Output of a DFT surrogate:

compound	space group	system	functional	remark	result
FeNi₂Si (110) surface	#225	-	ML-r2SCAN meta-GGA	-	ΔE_H₂O* (r2SCAN) -0.56 eV
amorphous silicon tantalum magnesium oxynitride (Si₀.₇₃Ta₀.₁₈Mg₀.₀₉O₁.₅₃N₀.₃₁₃)	-	-	ML-r2SCAN meta-GGA	a learned potential made the glass	predicted bandgap with tail states 2.85 eV
FeZnOCl₃	#11	-	ML-r2SCAN+U	-	bulk modulus K 17.4 GPa
single-layer MoSSe (Se side down)/Sn(100)	-	-	ML-r2SCAN+rVV10 with HSE06 band edges	this method failed a lab check	electron Schottky barrier 0.84 eV
ScVCoB6	Pmma	-	ML-r2SCAN meta-GGA	-	predicted band gap 0.00 eV
Au₃Cr₂Mg₂Lu₃O₁₄ (1-10) surface	#2	-	ML-r2SCAN meta-GGA	-	surface energy γ 1.08 J/m2
W₃S₂Se₄	#187	-	ML-r2SCAN and r2SCAN+rVV10	-	electronic part of the relative permittivity (εel) 10.9
CoSi₂/GaN(0001) contact	-	-	ML-r2SCAN meta-GGA	-	γ_int 1.38 J/m2
stack of two TaNbS₄ monolayers	-	-	ML-r2SCAN+rVV10	this method failed a lab check	separation energy per unit area 0.368 J/m2
NbGa₂LiO₆	#14	-	ML-HSE06 hybrid DFT	-	electronic part of the relative permittivity (εel) 3.94
P6₃mc CdSe(11-20) covered by Fd-3m C(100)	-	-	ML-r2SCAN+rVV10 with HSE06 band edges	-	valence-band offset (C minus CdSe) 0.13 eV
Cr₂SeO₆	#136	-	ML-r2SCAN+U	without LO-TO splitting	highest phonon wavenumber at q = 0 (without LO–TO splitting) 800 cm^-1
Pt2ON2	P1	-	ML-r2SCAN meta-GGA	-	ε∞ (r2SCAN) 16.6
NiK₂F₄	#55	-	ML-r2SCAN+U and HSE06	-	electronic part of the relative permittivity (εel) 2.07
Nb₅FeO₁₄	#2	-	ML-r2SCAN meta-GGA	-	me* 4.7 m0
CdSe/Al₀.₆₂₅Ga₀.₃₇₅As₀.₁₈₇₅Sb₀.₈₁₂₅ interface, strained to InP (001)	-	-	ML-HSE06 + SOC	this method failed a lab check	valence-band offset (CdSe minus Al₀.₆₂₅Ga₀.₃₇₅As₀.₁₈₇₅Sb₀.₈₁₂₅) -1.26 eV
gallium in rhodium at 550 K	-	-	ML-r2SCAN meta-GGA	-	GB segregation free energy -0.33 eV
single-layer WSSe (S side down)/ZrSiS	-	-	ML-r2SCAN+rVV10	-	unrelaxed work of separation W_sep 0.30 J/m2
Pnma LaScO₃(100) with a P6₃/mmc Ta₄AlC₃(0001) overlayer	-	-	ML-r2SCAN+rVV10	this method failed a lab check	work of separation per unit area 2.12 J/m2
ScRh₃/AlSb(110) contact	-	-	ML-r2SCAN meta-GGA	-	γ_int -0.31 J/m2
P63/mmc WSe2(0001) on C2/m In2Ge2O7(010)	-	-	ML-r2SCAN+rVV10 with HSE06 band edges	-	valence-band offset (WSe₂ minus In₂Ge₂O₇) 2.39 eV
Ge₃VSb₂N₆O₂₄	#146	-	ML-r2SCAN+U	-	bulk modulus K 29.2 GPa
LiSbPdO₉	#164	-	ML-r2SCAN+rVV10	-	me* 4.0 m0
W₃TiRb₂O₁₂ (10-13) surface	#162	-	an ML model of the study of adsorption in HSE06 (starting from r2SCAN's structures)	-	HSE06 adsorption energy of NH₃ -1.10 eV
amorphous BNH (atomic ratio B:N:H = 67:5:28, 1.470 g/cc)	-	-	ML-r2SCAN+rVV10	a learned potential made the glass	energy of formation ΔEf 0.02 eV atom⁻¹
In₂Ca₆O	#140	-	ML-r2SCAN+rVV10	-	predicted band gap 0.00 eV
crystalline Re₃Al/a-HfO₂ interface, interfacial oxygen 2 nm⁻²	-	-	ML-r2SCAN meta-GGA	a learned potential made the glass	unrelaxed work of separation 2.39 J/m2
Cmc2₁ WP₂(111) with an I-42m V₃S(101) overlayer	-	-	ML-r2SCAN+rVV10	this method failed a lab check	work of separation per unit area 3.70 J/m2
monolayer HfSe2 on Ni(111)	-	-	ML-r2SCAN+rVV10	-	unrelaxed work of separation W_sep 1.13 J/m2
TaK₃PoSe₃ (10-11) surface	#160	from the bulk band edges	ML-r2SCAN+rVV10	-	IP 4.34 eV
SnSrBa₂Se₄	#10	-	ML-r2SCAN and r2SCAN+rVV10	-	electronic part of the relative permittivity (εel) 6.33
PtMgCe	#189	-	ML-r2SCAN meta-GGA	-	bulk modulus K 77 GPa